a-Se-Sb-Ga (17 at.% Sb and 9 at.% Ga, balance Se); ML-r²SCAN+D3 (remark: a learned potential made the glass); per-atom formation energy: -0.15 eV/atom